Properties predicted by machine learning for materials that may not exist (not calculations).

the Yb-Cu-In compound Yb2Cu2In (P4/mbm, no. 127) was studied in ML-r2SCAN, where its interband ε_2 at 0.75 eV equals 70.

GaScN2 (Pmc21) was studied in ML-r2SCAN, where its estimated logarithmic volume derivative of the minimum direct bandgap equals -4.30 eV.